Machine-learning estimates, not calculations

rutile SnO2, Ag on the Sn site next to substitutional Ga on the Sn sublattice
functional: ML-predicted HSE06
binding energy of the pair in charge state -2: 0.16 eV

4H-SiC, Be substituting for Si next to substitutional Ti on the C sublattice
functional: ML-HSE06
reaction energy gain for Be_Si(0) + Ti_C(+2) → Be_Si–Ti_C(+2): 3.01 eV

monoclinic ZrO2, Ta on the Zr sublattice and a single W atom replacing Zr side by side
functional: ML-estimated HSE06
association energy for Ta_Zr(0) + W_Zr(-1) + e⁻ → Ta_Zr–W_Zr(-2): 0.15 eV

monoclinic HfO2 (P21/c), Te_O-Zr_Hf pair
functional: ML-estimated HSE06
pair binding energy at total charge 0: 0.16 eV

zinc-blende GaAs, N atom at an interstitial site beside F replacing an As atom
functional: ML-HSE06
binding energy evaluated at mid-gap: 2.25 eV

alpha-SnO (P4/nmm), F_i-Fe_i pair
functional: ML-predicted HSE06
binding energy when E_F lies at mid-gap: 0.8 eV

silicon, P occupying one Si site directly beside interstitial Cu
functional: surrogate HSE06
binding energy at E_F = the valence band's top: -0.46 eV

bixbyite Y2O3, C occupying one O site as a nearest neighbour of N occupying one O site
functional: ML-predicted HSE06
binding energy in the neutral charge state: 2.51 eV

zinc-blende ZnS (F-43m), Be on the Zn site next to Si on the Zn site
functional: ML-predicted HSE06
defect-pair binding energy for Be_Zn(0) + Si_Zn(0) → Be_Zn–Si_Zn(0): 0.27 eV

MgO (Fm-3m), F replacing an O atom paired with a C_i interstitial
functional: ML-predicted HSE06
fixed-charge binding energy for F_O(+1) + C_i(+1) → F_O–C_i(+2): -0.27 eV

HfSiO4 (I41/amd), Al_Hf-F_O complex
functional: ML-estimated HSE06
association energy for Al_Hf(-1) + F_O(+1) → Al_Hf–F_O(0): 1.01 eV

rhombohedral LaAlO3 (R-3c), Lu on Al's site next to interstitial Co
functional: ML-predicted HSE06
binding energy (positive if they attract) (Lu_Al(0) + Co_i(+3) → Lu_Al–Co_i(+3)): 0.25 eV

cubic Sc2O3, nearest-neighbor pair of a Na interstitial and B in place of one Sc atom
functional: ML-estimated HSE06
charge-neutral pair binding energy: 1.42 eV

α-Al2O3, B occupying one Al site as a nearest neighbour of P on the O sublattice
functional: ML-predicted HSE06
complex binding energy for total charge 0: 1.48 eV

tetragonal SrTiO3, F_O-Mo_Ti pair
functional: ML-predicted HSE06
energy lowering upon pairing, F_O(+1) + Mo_Ti(+2) → F_O–Mo_Ti(+3): -0.22 eV

β-Ga2O3, complex of a C atom at an interstitial site and interstitial Fe
functional: estimated HSE06
neutral-state association energy: 0.63 eV